Rough figures, taken from calculations and perturbed at random.

Approximate PBE0 | a H_i-F_O pair in rhombohedral lanthanum aluminium oxide | pair binding energy ((F_O–H_i)^{×} from F_O^{•} + H_i′, positive means attraction) | about 0.24 eV
For a Si_Hf-Al_Si pair in hafnon (hafnium(IV) silicate) (remark: Al_Si–Si_Hf can rearrange into a lower defect), the pair binding energy (Fermi energy at the conduction band edge, positive means attraction) expected from approximate hybrid DFT (HSE06) is about -0.15 eV.
Checked the approximate DFT (r2SCAN) pair binding energy ((Be_Al–O_As)^{×} from Be_Al′ + O_As^{•}, positive means attraction) for an O_As-Be_Al pair in zinc-blende aluminium arsenide (F-43m) and got 1.16 eV.
With approximate DFT (r2SCAN), the pair binding energy ((C_S–O_S)′ from C_S′ + O_S^{×}, positive means attraction) for an O_S-C_S pair in 2H-tungsten(IV) sulfide (remark: C_S–O_S(-1) has its parts in two layers) is about -0.16 eV.
In the case of a Zr_Al-Sc_Al pair in wurtzite aluminium nitride, the pair binding energy (Fermi energy at the conduction band edge, positive means attraction) from approximate hybrid DFT (HSE06) is about 0.51 eV.
Result for a V_Hf-Nb_Hf pair in monoclinic hafnium(IV) oxide (P2_1/c) (remark: Nb_Hf–v_Hf can rearrange into a lower defect; v_Hf(-4) may not be converged), approximate hybrid DFT (HSE06) level, pair binding energy ((Nb_Hf–V_Hf)′′′ from Nb_Hf^{•} + V_Hf′′′′, positive means attraction): 1.43 eV.
The approximate DFT (r2SCAN) data give the pair binding energy ((Cl_O–H_i)^{×} from Cl_O^{×} + H_i^{×}, positive means attraction) for a H_i-Cl_O pair in red copper oxide (Cu2O) (Pn-3m) as about 1.32 eV.
The predicted pair binding energy ((Mg_Ga–Si_Ga)^{•} from Mg_Ga^{×} + Si_Ga^{•}, positive means attraction) for a Si_Ga-Mg_Ga pair in beta-gallium sesquioxide, using approximate DFT (r2SCAN), is 0.1 eV.
The approximate hybrid DFT (HSE06) functional places the pair binding energy ((Ca_La–Sr_La)^{•} from Ca_La^{•} + Sr_La^{×}, positive means attraction) for a Sr_La-Ca_La pair in rhombohedral lanthanum aluminium oxide at about 0.13 eV.
Entry for Se on Si's site next to Se on Si's site in diamond cubic Si (Fd-3m): approximate hybrid DFT (HSE06) pair binding energy ((Se_Si–Se_Si)^{••} from Se_Si^{•} + Se_Si^{•}, positive means attraction) = 1.6 eV.
